Machine-learning estimates, not calculations

Within ML-estimated r2SCAN meta-GGA, diffusion of interstitial Fe in rock salt magnesium monoxide (+3 charge state) is found to have a migration barrier of 0.94 eV.

Hf migration by the interstitial mechanism in WS2 in P63/mmc (bulk 2H, charge 0) was studied in ML-predicted r2SCAN meta-GGA, where its migration barrier equals 1.51 eV.